Estimated by a model fitted to DFT

Q: What does ML-estimated hybrid DFT (HSE06) give for the Ag_Si–F_C center in 4H-silicon carbide (space group P63mc)?
A: The pair binding energy (positive = bound) for Ag_Si[3−] + F_C[+] ⇌ (Ag_Si-F_C)[2−] is 3.6 eV.

Q: What does estimated hybrid DFT (HSE06) give for the F_O–Li_i center in monoclinic hafnium oxide?
A: The pair binding energy (positive = bound) for Fermi energy at the conduction band edge is 0.57 eV.

Q: What does ML-estimated hybrid DFT (HSE06) give for the In_Ga–Sn_Ga center in α-gallium nitride?
A: The pair binding energy (positive = bound) for In_Ga[0] + Sn_Ga[+] ⇌ (In_Ga-Sn_Ga)[+] is -0.02 eV.